Read every value below as a machine-learned estimate of what the stated method would give, not as a calculation or measurement. Some random noise has been added.

The work of adhesion (energy per area to part the interface into relaxed surfaces, leaving the impurity where the energy is lower) that surrogate r2SCAN assigns to CrB-type TaB(111) coated with Na(110), with 0.60 ML of Ti at the boundary (remark: not checked against measurements) is about 1.2 J/m².
The surrogate r2SCAN+rVV10 relaxed separation energy per unit area for CuPd(110) on β-YF3-type YF3(001) with 10.3 atoms/nm² of H where the two meet (remark: this method failed a lab check: a work of adhesion's change between two substrates) is about 0.5 J/m2.
Applied to an overlayer of Cr(110) on Ta2C(01-11) (anti-CdI2 structure) with 9.2e14 atoms/cm² of Mg at the buried interface (remark: this method has passed no lab check, and failed one on pairs that react), surrogate r2SCAN+rVV10 gives the relaxed separation work as 2.01 J/m2.
The surrogate r2SCAN value of the relaxed separation energy per unit area for Cr(110) in contact with bixbyite-type Y2O3(110) across an interface containing a sheet density of 1.3e15 S atoms per cm² (remark: not checked against measurements) is 0.3 J/m2.
[surrogate r2SCAN+rVV10] The relaxed work of separation (cost per unit area of detaching the film, with the impurity on the more favourable face) for an interface holding C at an areal density of 8.9 nm^-2 between Ag(111) and tetragonal zirconia-type HfO2(101) (remark: this method failed a lab check: a work of adhesion's change between two substrates) is 0.61 J/m2.
The surrogate r2SCAN+rVV10 functional places the relaxed film-substrate work of separation for Hf-ended orthorhombic perovskite-type SrHfO3(101) covered first with N at 1/3 monolayer coverage and then with V(110) (remark: this method failed a lab check: a work of adhesion's change between two substrates) at about 1.7 J/m².
The table lists the surrogate r2SCAN relaxed interfacial work of separation for the Al(111)/MoSi2(101) (molybdenum disilicide structure) stack with 1/4 ML of Si between the layers (remark: not checked against measurements) as about 1.9 J/m2.
If you need the work of separation (relaxed separated slabs minus the joined interface, per unit area, with the impurity on its preferred side) for V-ended V3Si(111) (A15 structure) covered first with 4.0e14 N atoms per square centimetre and then with Zn(0001) (remark: not checked against measurements), surrogate r2SCAN gives about 1.8 J/m2.
Q: What is the surrogate r2SCAN work of adhesion (energy per area to part the interface into relaxed surfaces, leaving the impurity where the energy is lower) for an interface holding O impurities at 1.3e15 cm⁻² between TiN(001) and TiSi-ended Mn5Si3-type Ti5Si3(0001) (remark: not checked against measurements)? A: 0.8 J/m2.
Q: What is the surrogate r2SCAN impurity-modified work of separation for Fe2P-type Pd2Si(11-21) covered first with 11.3 atoms of B per square nanometre and then with Sb(0001) (remark: not checked against measurements)? A: 0.0 J/m².
In the surrogate r2SCAN description of Cd(0001) on B-ended CuAl2-type Ta2B(001) with an amount of Cr equivalent to 1/3 ML between them (remark: not checked against measurements), the relaxed interfacial work of separation is 1.87 J/m2.
Question: For Cr(110) on A-type sesquioxide-type La2O3(0001) with 2.8 atoms/nm² of O where the two meet (remark: this method failed a lab check: a work of adhesion's change between two substrates), what is the relaxed interfacial work of separation in surrogate r2SCAN+rVV10? Answer: 1.8 J/m².
We consider the Ti(0001)/ScN(001) (rock salt structure) interface after the addition of 5.0e14 atoms/cm² of B (remark: not checked against measurements), for which the surrogate r2SCAN relaxed film-substrate work of separation is 2.6 J/m².
